Values estimated by a neural network for materials that may not exist:

Q: What does ML-r2SCAN+rVV10 give for triclinic Zn(ClO3)(OH) (P-1, no. 2)?
A: The estimated band gap is 5.24 eV.

Q: What does ML-DFT (r2SCAN) give for orthorhombic Rb3AmTiP4O15 (Pmmn, no. 59)?
A: The mean electron mass is 16.7 electron masses.

Task: estimate the ML-DFT (r2SCAN) result for the interface between ScZn and AlAs(001).
Answer: interface energy -0.22 J/m²

Task: estimate the ML-r2SCAN+rVV10 with HSE06 band edges result for P21/m Ir4Si5(100) on Pa-3 ZnSe2(100) (remark: this method failed a lab check).
Answer: electron barrier 1.37 eV

Q: What does ML-DFT (r2SCAN) give for Ca3TeAsPdRu (P21/m)?
A: The energy of formation is -0.98 eV per atom.

Task: estimate the ML-DD-r2SCANH with spin-orbit coupling result for monoclinic Ba2SrCa2Hf2O12 (Cm, no. 8).
Answer: estimated band gap 6.52 eV

Task: estimate the ML-r2SCAN+rVV10 with HSE06 band edges result for P63/mmc La(0001) on Fd-3m ZnAl2S4(110) (remark: this method failed a lab check).
Answer: electron barrier 0.62 eV

Task: estimate the ML-DFT (r2SCAN) result for monoclinic CaSc2Te4 (C2/m, no. 12).
Answer: shear modulus 22.4 GPa

Task: estimate the ML-r2SCAN+rVV10 result for YFeO3(100) [Pnma] covered by BaSrTi2O6(100) [I4mm] [perovskite (110)] (remark: this method failed a lab check).
Answer: work of separation 2.89 J/m²

Q: What does ML-RPBE give for the (101) surface of GaTaSe2 (Cm)?
A: The adsorption energy of COOH by RPBE is -0.56 eV.

Q: What does ML-DFT (r2SCAN) give for hexagonal CaYHg4Ge2 (P-6m2, no. 187)?
A: The estimated band gap is 0.00 eV.

Task: estimate the ML-DFT (r2SCAN) result for W3Se2S14 (P1).
Answer: mean electron mass 2.06 electron masses

Q: What does ML-DFT (r2SCAN) give for a-Co74Ti26 (remark: a learned potential made the glass)?
A: The formation energy is -0.07 eV/atom.

Task: estimate the ML-r2SCAN with hybrid band edges result for an amorphous Zr0.9La0.1O1.95 gate dielectric on 4H-SiC (remark: a learned potential made the glass; this method failed a lab check).
Answer: electron barrier 0.30 eV

Q: What does ML-DFT (r2SCAN) give for triclinic Sr4Tl2O6(O2) (P-1, no. 2)?
A: The estimated band gap is 1.36 eV.

Q: What does ML-DFT (r2SCAN) give for the (101) surface plane of orthorhombic MnB2 (manganese diboride) (F222, no. 22)?
A: The surface energy is 2.13 J/m².

Task: estimate the ML-r2SCAN+rVV10 with HSE06 band edges result for WSi2N4 monolayer in contact with Au(110) (remark: this method failed a lab check).
Answer: electron barrier 1.26 eV

Q: What does ML-r2SCAN+rVV10 give for a neutral Ge vacancy in Na3Hg8Ge3BiAs6 (Pmm2) (Ge-rich)?
A: The defect formation energy is 0.97 eV.

Q: What does ML-r2SCAN+rVV10 give for the (0001) surface of BaMgAg6Au14 (R-3m)?
A: The work function is 4.03 eV.

Q: What does ML-DFT (r2SCAN) give for the (001) surface of U2Ni2Sn (P4/mbm)?
A: The work function is 3.72 eV.

Q: What does ML-DFT (r2SCAN) give for cubic TiTaBi2 (Fm-3m, no. 225)?
A: The shear modulus is 20.6 GPa.

Task: estimate the ML-DFT (r2SCAN) result for melt-quenched amorphous Sb23W30Se47 (remark: a learned potential made the glass).
Answer: static dielectric constant 18.8

Q: What does ML-DFT (r2SCAN) give for a pair of Ge_As and As_Ge antisite defects in tetragonal GeAs2 (germanium diarsenide) (P-421m, no. 113) (charge: 0)?
A: The energy to exchange two nearby atoms is 0.85 eV.

Task: estimate the ML-DFT (r2SCAN) result for rhombohedral SrMg2Ni9(0001) surface (R-3m, no. 166).
Answer: surface energy 1.54 J/m²